Surrogate-model predictions for possibly hypothetical materials.

crystal & space group & case & theory & remark & result \\
\hline
CaO₂ & Cmm2, No. 35 & - & ML-r²SCAN & - & average linear thermal expansivity at room temperature 13.1 ppm/°C \\
Ba₂GePt & Cmcm, No. 63 & - & ML-r²SCAN & - & E_f -0.78 eV/atom \\
MgSTe (Te fraction 0.8125)/CdSeTe (Te fraction 0.625) heterojunction on CdTe(001) & - & - & ML-HSE06 + spin-orbit coupling & this method failed a lab check & conduction-band offset (CdSe₀.₃₇₅Te₀.₆₂₅ minus MgS₀.₁₈₇₅Te₀.₈₁₂₅) -1.15 eV \\
InZr on amorphous Al2O3 & - & - & ML-r²SCAN & a learned potential made the glass & W_sep (unrelaxed) 1.07 J/m² \\
rhenium in tantalum at 650 K & - & - & ML-r²SCAN & - & intergranular segregation free energy -0.14 eV \\
In0.4375Ga0.5625As/In0.125Al0.5625Ga0.3125P on Al0.125Ga0.875P(001) & - & - & ML-HSE06 + spin-orbit coupling & this method failed a lab check & conduction-band offset (In₀.₁₂₅Al₀.₅₆₂₅Ga₀.₃₁₂₅P minus In₀.₄₃₇₅Ga₀.₅₆₂₅As) 0.18 eV \\
(10-10)-oriented BaN₆Tc₃ surface & P-62m, No. 189 & - & ML-r²SCAN+D4 & - & work function Φ 3.71 eV \\
CrN₄TiV₂ & Ia-3, No. 206 & - & ML-PBEsol & - & compression modulus 325 GPa \\
Ba3CaSb2O9 & Cmc21 & - & ML-r²SCAN & without LO-TO splitting & highest optical phonon frequency at Γ 759 cm-1 \\
AgO₄VZn & Pnma, No. 62 & - & ML-r²SCAN & - & me* 1.99 m₀ \\
Ga₃N₄Sc & Cm, No. 8 & Cr substitutional on Ga & ML-r²SCAN with HSE06 band edges & further charges may be stable & (0/−) level relative to the valence band maximum 3.20 eV \\
NaPS₆ScTl & P31m, No. 157 & at a temperature of 300 K & ML-r²SCAN & - & monoisotopic lattice thermal conductivity 0.69 W/(m K) \\
InGaAs (In fraction 0.3125)/GaPSb (Sb fraction 0.6875) heterojunction on InP(001) & - & - & ML-HSE06 + spin-orbit coupling & this method failed a lab check & conduction-band offset (GaP₀.₃₁₂₅Sb₀.₆₈₇₅ minus In₀.₃₁₂₅Ga₀.₆₈₇₅As) 0.67 eV \\
Bi4P2S9 & C2/c & - & ML-r²SCAN+rVV10 & - & me* 0.55 m₀ \\
In0.875Ga0.125As/In0.1875Ga0.8125Sb on GaSb(001) & - & - & ML-HSE06 + spin-orbit coupling & this method failed a lab check & valence-band offset (In₀.₈₇₅Ga₀.₁₂₅As minus In₀.₁₈₇₅Ga₀.₈₁₂₅Sb) -0.59 eV \\
Gd2B3C2 & Fmmm & - & ML-HSE06 & - & estimated energy gap 0.00 eV \\
Cr₂GaNaS₈Sb₂ & Pmc2₁, No. 26 & neutral Na vacancy, Na-rich regime & ML-r²SCAN & - & formation energy E_f 2.93 eV \\
CdCrNd₃S₇ & Aem2, No. 39 & - & ML-r²SCAN and HSE06 & - & static dielectric constant ε0 17.1 \\
O₅Sb₂ & P4₂/mbc, No. 135 & - & ML-r²SCAN+U & - & static dielectric constant ε0 11.3 \\
amorphous Sb32S58Se10 & - & - & ML-r²SCAN with HSE06's shift & a learned potential made the glass; this method failed a lab check & estimated Tauc optical gap 1.62 eV \\
Ir2InGa2 & P4/mbm & (112) surface & ML-r²SCAN & - & surface energy 1.17 J/m² \\
AcCsS₅Se₉Si₆ & R-3m, No. 166 & at a temperature of 300 K & ML-r²SCAN+rVV10 & - & monoisotopic lattice thermal conductivity 0.51 W/(m K) \\
V4Te & C2/m & (10-1) surface & ML-r²SCAN & - & work function Φ 3.78 eV \\
AcTaO4 & P21/c & Ti on Ta's site & an ML model of the study of a defect (r²SCAN, against HSE06's band edges) & further charges may be stable & ΔEf of the defect at midgap under optimal growth conditions for its formation 0.27 eV \\